# Values estimated by a neural network for known or invented materials (not calculations)

| Formula | Space group | Case | Functional | Remark | Result |
|---|---|---|---|---|---|
| Y₂Si₃O₃N₄ | P2₁ | Si-site Sm | ML-r2SCAN+rVV10 with HSE06 band edges | further charges may be stable; 4f levels left out | (+1/0) defect level above the top of the valence band 0.59 eV |
| HfTiPON glass (18.7 at.% Hf, 7.8 at.% Ti, 7.5 at.% P, 54.8 at.% O and 11.2 at.% N) | - | - | ML-r2SCAN+rVV10 | a learned potential made the glass | ρ 6.75 g cm⁻³ |